Formula & Symmetry & Theory & Direct absorption edge (α = 1 μm⁻¹) [eV] \\
\hline
Ga1 N5 Na1 Sc1 Zr2 & P3m1, no. 156 & ML-r2SCAN shifted to the HSE06 gap & 2.9 \\